Read every value below as a machine-learned estimate of what the stated method would give, not as a calculation or measurement. Some random noise has been added.

[ML-predicted HSE06] The binding energy of the complex (neutral pair from neutral constituents, positive means attraction) for a pair made of interstitial Ni and interstitial F in MgO is about 4.49 eV.
Next is Pdᵢ–Cr_B in cubic BAs, where ML-predicted HSE06 puts the binding energy of the complex for neutral defects (positive = bound) at 2.8 eV.
If you need the pairing energy for neutral defects (energy cost of separating the pair) for a bromine substitutional on arsenic paired with a zirconium substitutional on gallium in CuAu-type GaInAs<sub>2</sub> (ordered alloy phase), ML-predicted HSE06 gives about 0.2 eV.
Within ML-predicted HSE06, the binding energy (positive if they attract) (between neutral defects) for a defect pair of an interstitial Nb atom and N incorporated on the O sublattice in ceria (CeO2) comes to 2.42 eV.
With exchange and correlation described by ML-predicted HSE06, the E_bind for neutral defects (positive if bound) for a Cu vacancy adjacent to a Ba substitutional on Cu in cuprite dicopper oxide is 3.1 eV.
The ML-predicted HSE06 functional places the pair binding strength (energy by which the neutral pair lies below its separate neutral constituents) for a single ruthenium adatom as a nearest neighbour of indium occupying one Te site in ML MoTe2 at 1.68 eV.
Using ML-predicted HSE06, we find that the binding energy of the complex for neutral pair from neutral constituents (positive = bound) for the Li(Zr)-Ni(Si) associate in zircon-type O4SiZr is 1.48 eV.
For reference, the ML-predicted HSE06 binding energy (positive if they attract) (between neutral defects) for silicon substituting for phosphorus adjacent to a zinc interstitial in zinc blende InP (F-43m) is 1.9 eV.
System: a pair made of a tin monovacancy and a beryllium-on-tin substitution in tetragonal stannous oxide; functional: ML-predicted HSE06; complex binding energy (neutral defects, positive = bound): about 0.6 eV.
The short answer is that the ML-predicted HSE06 E_bind for neutral pair from neutral constituents (positive means attraction) for a nearest-neighbor Mg_In–Sn_In pair in CuAu-I ordered GaInAs2 (#115, an ordered alloy) is 1.0 eV.
Evaluating the Eb for neutral defects (energy cost of separating the pair) for the Ca(B)-Bᵢ complex in hexagonal boron nitride with ML-predicted HSE06 gives about 9.5 eV.
For the (C_{O}–Au_{i}) defect complex in wurtzite zinc(II) oxide (P63mc, #186), the ML-predicted HSE06 binding energy (positive if they attract) (between neutral defects) is 1.45 eV.
Question: For the complex formed by a nitrogen substitutional on oxygen and nitrogen in an interstitial position in InGaZnO4 (P2/m, an ordered alloy), what is the complex binding energy (isolated defects minus complex) for neutral pair from neutral constituents in ML-predicted HSE06? Answer: 2.75 eV.
Next is Ni on the Al site paired with a Pd interstitial defect in θ-aluminium oxide, where ML-predicted HSE06 puts the E<sub>bind</sub> (neutral pair from neutral constituents, > 0 is attractive) at 1.6 eV.
For the nitrogen-chlorine pair ($\mathrm{N_{P}}$–$\mathrm{Cl_{i}}$) in InP, we find the ML-predicted HSE06 binding energy (positive if they attract) (between neutral defects) to be 0.47 eV.
Next is Si replacing O adjacent to H replacing O in wurtzite ZnO, where ML-predicted HSE06 puts the binding energy (positive if they attract) (between neutral defects) at 0.46 eV.
In the case of the Te–N complex (Te_O–N_i) in monoclinic hafnium(IV) oxide (#14), the binding energy (positive if they attract) (between neutral defects) from ML-predicted HSE06 is 2.53 eV.
Modelling Ti on In's site next to interstitial Au in bixbyite In2O3 (Ia-3) with ML-predicted HSE06, one finds that the binding energy (positive if they attract) (between neutral defects) is about 0.76 eV.
